Estimated by a model fitted to DFT

Interstitially diffusing S with charge -2 in GeO2 (rutile) was studied in ML-HSE06, where its energy barrier for diffusion (excluding formation) equals 0.75 eV. The B_Al-Mo_Al pair in α-Al2O3 was studied in surrogate HSE06 (remark: shallow levels aren't counted), where its thermodynamic 0/-1 level above the valence band equals 6.02 eV. Within ML-estimated HSE06, the 1NN complex of the N-on-O substitution with one Cu atom in place of a host Ti atom in anatase (TiO2) (remark: shallow levels aren't counted) is found to have a +5/+4 transition level relative to the CBM (downward) of 2.81 eV. Within ML-r2SCAN, the Fe interstitial in charge state +3 in WSe2 (space group P63/mmc) (bulk 2H) is found to have a migration barrier of 1.08 eV. A nearest-neighbor pair of a C atom at an interstitial site and Si on the Hf site in o-HfO2 (space group Pca21) was studied in ML-HSE06, where its binding energy (positive if they attract) (Fermi level at the host's own trapped hole's level) equals 1.39 eV. A complex of interstitial vanadium and interstitial N in diamond cubic Si (space group Fd-3m) was studied in ML-predicted HSE06 (remark: shallow levels aren't counted), where its (+1/0) defect level above the top of the valence band equals 0.7 eV. Substitutional F on the As sublattice diffusing with a As vacancy with charge -1 in zinc-blende GaAs was studied in ML-predicted HSE06, where its diffusion barrier equals 2.62 eV. Within surrogate HSE06, the Mg_In-F_i complex in zinc-blende InP (space group F-43m) is found to have a pair binding energy (Mg_In(-1) + F_i(+1) → Mg_In–F_i(0)) of 0.81 eV. A Zr_Ga substitution paired with a N_i interstitial in β-Ga2O3 was studied in ML-estimated HSE06, where its binding energy (positive if they attract) (Zr_Ga(+1) + N_i(0) → Zr_Ga–N_i(+1)) equals 0.18 eV. Within estimated HSE06, the As_Sc-Cd_Sc pair in bixbyite Sc2O3 is found to have a binding energy in the neutral charge state of 2.01 eV. Within ML-estimated HSE06, the Al_In-Fe_i complex in bixbyite In2O3 (space group Ia-3) (remark: shallow levels aren't counted) is found to have a +2/+1 level below the conduction band minimum of 0.6 eV. The +3 state of mobile interstitial W in InGaZnO4 (ordered crystalline) was studied in estimated r2SCAN, where its diffusion barrier equals 1.58 eV. Within ML-estimated HSE06, the Ba-on-B substitution paired with Cl at a site normally held by As at nearest-neighbour distance in zinc-blende BAs (remark: shallow levels aren't counted) is found to have a +2/+1 transition level relative to the CBM (downward) of 1.71 eV. The Ga_La-Nb_La pair in hexagonal La2O3 was studied in estimated HSE06 (remark: shallow levels aren't counted), where its energy of the -3/-4 transition above the valence band top equals 5.17 eV. O hopping via vacancies in SiC (space group P63mc) (4H, on C's site, paired with a vacancy of C, charge -1) was studied in ML-estimated r2SCAN, where its migration energy equals 3.4 eV. Within ML-HSE06, the As_O-O_i complex in α-SnO (space group P4/nmm) is found to have a pair binding energy at total charge 0 of 0.63 eV.